Task: estimate the ML-r²SCAN+U result for BaB4O7 in Cmcm.
Answer: hole mass 2.65 m_e

Q: What does ML-r2SCAN give for ordered Ga1.5Al1.5O4 in Pmm2?
A: The hole mass is 1.83 m_e.